Estimates, from a fitted model

Columns: ML-estimated energy of formation [eV/atom]; ML-estimated Debye temperature Θ_D [K]; ML-estimated average volume per atom [Å³]; ML-estimated melting point [kelvin]; ML-estimated highest optical phonon frequency [cm⁻¹]
CrSeO4 | -1.47, 446, 12.4, 1241, 920
orthorhombic Al4Se4Sn (space group Cmc2_1, no. 36) | -0.74, 262, 25, 1156, 390
CaGa2H8 | -0.13, 320, 12.8, 442, 2000
Sc0.46Ga0.54N | -1.30, 587, 12.0, 2086, 710
Ge5Ti | -0.21, 388, 17.5, 961, 300
K4PbS3 | -1.11, 182, 32, 1028, 260
Nb3NdO9 | -3.12, 469, 12.8, 1873, 910
F10NReSb | -1.97, 163, 15.9, 374, 1200
PZn | -0.30, 380, 17.5, 1174, 380
Hf5La3 | -0.05, 177, 28, 1649, 150
Li2In2SiTe6 | -0.55, 169, 31, 911, 420
cubic Laves phase CeOs2 | -0.26, 192, 18.6, 2116, 260
SrCe0.9Y0.1O2.975 | -3.53, 406, 15.6, 2163, 610
Br6Li3Sm | -1.98, 186, 26, 796, 240
CdCl6Cs4 | -2.08, 138, 36, 872, 220
cubic CuO4P2 (space group Fd-3m, no. 227) | -1.82, 319, 13.3, 815, 1100
Cu3S4Se | -0.19, 297, 18.0, 879, 400
cubic Mg0.24Ni0.76O (space group Fm-3m, no. 225) | -1.70, 653, 9.2, 2280, 520
KBrCl2 | -1.19, 148, 30, 409, 320
O5SZr | -2.48, 460, 14.4, 1494, 1300
As2Sb | -0.05, 251, 24, 913, 220
LiHg2 | -0.33, 143, 19.8, 644, 210
Br5DyNi | -1.47, 152, 29, 940, 260
Cr5Lu3Nb2O17 | -2.95, 503, 10.9, 2187, 810